All values below are estimates from a machine-learned model of what the named method would give, not calculations or measurements. Some random noise has been added.

In this work, the neutral-interstitial binding energy for silicon-I containing Li at an interstitial site attached to a cluster of three In substituted next to a vacancy at the ML-predicted HSE06 level is 0.9 eV.
Question: For gallium substituting for germanium adjacent to sodium substituting for germanium in zinc-blende Si0.5Ge0.5 (F-43m, #216, an ordered alloy), what is the binding energy of the complex (neutral pair from neutral constituents, > 0 is attractive) in ML-predicted HSE06? Answer: 0.83 eV.
At the ML-predicted HSE06 level, the binding energy (positive if they attract) (between neutral defects) for platinum in an interstitial position neighboring zirconium in an interstitial position in zinc-blende SiGe (an ordered alloy) is 1.3 eV.
For reference, the ML-predicted HSE06 overall binding energy for a cluster of two C and two Ge substituted next to a vacancy in diamond cubic Si (remark: all defects neutral) is about 1.98 eV.
Property: pair binding energy for neutral defects (positive if bound); system: interstitial Cr adjacent to substitutional Sc in diamond cubic silicon; ML-predicted HSE06 value: 1.83 eV.
